Machine-learning estimates, not calculations

ScNi2 (110)/VP (10-10) interface | ML-predicted r2SCAN+rVV10 | work of interfacial separation: 3.53 J m⁻²
Ag (111)/ZrSi2 (001) interface | ML-predicted r2SCAN+rVV10 | work of interfacial separation: 1.99 J m⁻²
Rh (100)/Sr2Ge (010) interface | ML-predicted r2SCAN+rVV10 (remark: this method failed a lab check: work of separation) | work of interfacial separation: 3.05 J m⁻²
YCuO2 (11-20)/BaZnF4 (010) interface | ML-predicted r2SCAN+rVV10 | work of interfacial separation: 0.8 J m⁻²
P63/mmc PtSb(10-11) on F-43m ScAuSn(100) | ML-predicted r2SCAN+rVV10 (remark: this method failed a lab check: work of separation) | work of interfacial separation: 2.46 J m⁻²
TaN (11-20) (P-6m2)/Pd (111) interface | ML-predicted r2SCAN+rVV10 | work of interfacial separation: 4.22 J m⁻²
P-6m2 MoC(10-10) on Cc BiScO3(010) | ML-predicted r2SCAN+rVV10 (remark: this method failed a lab check: work of separation) | work of interfacial separation: 1.72 J m⁻²
ZnSe (111)B/Li2Te (111) interface | ML-predicted r2SCAN+rVV10 | work of interfacial separation: 0.82 J m⁻²
hexagonal Co (10-10)/ErSb (100) interface | ML-predicted r2SCAN+rVV10 | work of interfacial separation: 2.31 J m⁻²
CrSb (0001)/CuAl2 (110) interface | ML-predicted r2SCAN+rVV10 | work of interfacial separation: 2.28 J m⁻²
RuAl (100)/Sb (0001) interface | ML-predicted r2SCAN+rVV10 | work of interfacial separation: 3.63 J m⁻²
SrCl2 (111)/ZnTe (110) interface | ML-predicted r2SCAN+rVV10 | work of interfacial separation: 0.26 J m⁻²
Pm-3m ScAl3(100) on Pm-3m AuZn(110) | ML-predicted r2SCAN+rVV10 | work of interfacial separation: 2.48 J m⁻²
Cu3Au (100)/CaPtO3 (110) interface | ML-predicted r2SCAN+rVV10 (remark: this method failed a lab check: work of separation) | work of interfacial separation: 2.8 J m⁻²
Sb (0001) on top of LiCl (001) | ML-predicted r2SCAN+rVV10 (remark: this method failed a lab check: a work of adhesion's change between two substrates) | work of separation (WoS): 0.23 J m⁻²
CrB (010)/AlTaO4 (010) interface | ML-predicted r2SCAN+rVV10 (remark: this method failed a lab check: work of separation) | work of interfacial separation: 1.98 J m⁻²
Cmce Ga(001) on P63/mmc Na3P(0001) | ML-predicted r2SCAN+rVV10 (remark: this method failed a lab check: work of separation) | work of interfacial separation: 1.03 J m⁻²
LaCd (111)/LaRu2 (111) interface | ML-predicted r2SCAN+rVV10 | work of interfacial separation: 2.98 J m⁻²
Ce (111) on top of α-cristobalite-structured SiO2 (001) | ML-predicted r2SCAN+rVV10 (remark: this method failed a lab check: a work of adhesion's change between two substrates) | work of separation (WoS): 2.83 J m⁻²
Zr3Ge (100)/TaN (10-11) (P-62m) interface | ML-predicted r2SCAN+rVV10 | work of interfacial separation: 4.14 J m⁻²
Pm-3m TmMg(100) on C2/m Ni3Sn4(100) | ML-predicted r2SCAN+rVV10 | work of interfacial separation: 3.42 J m⁻²
Li (110) on top of ε-TaN-structured TaN (10−11) | ML-predicted r2SCAN+rVV10 (remark: this method has passed no lab check, and failed one on pairs that react) | work of separation (WoS): 2.32 J m⁻²
P-6m2 MoP(0001) on 4H SiC(0001)A | ML-predicted r2SCAN+rVV10 (remark: this method failed a lab check: work of separation) | work of interfacial separation: 5.5 J m⁻²
MgSiAs2 (101)/BaZnF4 (010) interface | ML-predicted r2SCAN+rVV10 | work of interfacial separation: 0.63 J m⁻²
Pd2B (101)/SmRh (110) interface | ML-predicted r2SCAN+rVV10 | work of interfacial separation: 2.95 J m⁻²
ZrTe3 (001)/Sb2Se3 (100) interface | ML-predicted r2SCAN+rVV10 (remark: this method failed a lab check: work of separation) | work of interfacial separation: 0.26 J m⁻²
Ge4As2Te7 (0001)/HfSe3 (10-1) interface | ML-predicted r2SCAN+rVV10 | work of interfacial separation: 0.28 J m⁻²
VN (100)/NiAl (110) interface | ML-predicted r2SCAN+rVV10 | work of interfacial separation: 1.83 J m⁻²
Hf2Ge (101)/ZrS2 (0001) interface | ML-predicted r2SCAN+rVV10 (remark: this method failed a lab check: work of separation) | work of interfacial separation: 1.24 J m⁻²
ZnAs2 (100)/Sr3Ti2O7 (001) interface | ML-predicted r2SCAN+rVV10 | work of interfacial separation: 0.49 J m⁻²
P-6m2 MoC(10-10) on Pmc21 ScAlN2(110) [wurtzite (10-10)] | ML-predicted r2SCAN+rVV10 (remark: this method failed a lab check: work of separation) | work of interfacial separation: 1.98 J m⁻²
NdGa2 (10-12)/Ba3P4 (100) interface | ML-predicted r2SCAN+rVV10 (remark: this method failed a lab check: work of separation) | work of interfacial separation: 1.56 J m⁻²